Surrogate-model predictions

crystal, theory, remark, work of separation [J/m²]
tetragonal BaSe3(100)/rhombohedral BaTiF6(10-10) interface, ML-r²SCAN+rVV10, -, 0.37
wolframite-type InTaO4(−111) covered by W(110), ML-r²SCAN+rVV10, this method failed a lab check: a work of adhesion's change between two substrates, 2.08
cubic Ti3AlN(110)/cubic ZnGa2O4(110) interface, ML-r²SCAN+rVV10, this method failed a lab check: work of separation, 3.47
orthorhombic Co2Si(100)/orthorhombic BaGeO3(001) interface, ML-r²SCAN+rVV10, this method failed a lab check: work of separation, 1.31